Surrogate-model predictions

alpha-quartz GeO2, Sr_Ge-I_O / ML-predicted HSE06 hybrid DFT (remark: shallow levels aren't counted) / transition level below conduction band (0/-1): 2.8 eV
ZrO2 (P42/nmc), Ga migration by the vacancy mechanism, tetragonal, on O's site, paired with a vacancy of O, charge -1 / ML-predicted r2SCAN meta-GGA / migration barrier: 3.27 eV
zinc-blende ZnSe (F-43m), Zr on Zn's site next to interstitial O / ML-predicted HSE06 hybrid DFT / binding energy (positive if they attract) (between neutral defects): 0.42 eV
2H-WS2, Al_W-Al_W / surrogate HSE06 hybrid DFT / binding energy (positive if they attract) (Al_W(-2) + Al_W(-1) → Al_W–Al_W(-3)): -0.7 eV
bixbyite Sc2O3, V_O-C_O / ML-predicted HSE06 hybrid DFT (remark: shallow levels aren't counted) / transition level above valence band (+6/+4): 2.25 eV
wurtzite AlN (P63mc), Hf on Al's site next to interstitial Be / surrogate HSE06 hybrid DFT / binding energy (positive if they attract) (Hf_Al(-1) + Be_i(0) → Hf_Al–Be_i(-1)): 1.21 eV
HfO2 (P21/c), Si migration by the interstitial mechanism, monoclinic, charge 0 / ML-HSE06 hybrid DFT / migration barrier: 2.15 eV
ordered Hf0.5Zr0.5O2 (Pc), Cu_i-V_Zr, compositionally ordered alloy / estimated HSE06 hybrid DFT (remark: shallow levels aren't counted) / transition level above valence band (-2/-3): 3.44 eV
zircon-type ZrSiO4, Sb_Si-P_Si / ML-estimated HSE06 hybrid DFT / binding energy (positive if they attract) (Fermi level at the valence band's top): -0.23 eV
cubic diamond (C), Zn_C-Mg_C / estimated HSE06 hybrid DFT / binding energy (positive if they attract) (between neutral defects): 6.73 eV
Si, vanadium in an interstitial position adjacent to Cl in an interstitial position / estimated HSE06 hybrid DFT (remark: shallow levels aren't counted) / transition level above valence band (+1/0): 0.73 eV
diamond-cubic Ge (Fd-3m), interstitial Li next to interstitial N / ML-HSE06 hybrid DFT (remark: shallow levels aren't counted) / transition level above valence band (+1/0): 0.08 eV
α-quartz SiO2 (P3221), Al on Si's site next to interstitial O / ML-estimated HSE06 hybrid DFT / binding energy (positive if they attract) (Al_Si(0) + O_i(+1) → Al_Si–O_i(+1)): 1.71 eV
h-BN (P63/mmc), O on N's site next to interstitial K / estimated HSE06 hybrid DFT (remark: shallow levels aren't counted) / transition level above valence band (+2/+1): 2.67 eV
alpha-Al2O3 (R-3c), I on O's site next to interstitial N / ML-estimated HSE06 hybrid DFT / binding energy (positive if they attract) (I_O(+2) + N_i(+2) → I_O–N_i(+4)): -0.65 eV
MgO (Fm-3m), C on O's site next to La on Mg's site / estimated HSE06 hybrid DFT / binding energy (positive if they attract) (Fermi level at the conduction band's bottom): 1.42 eV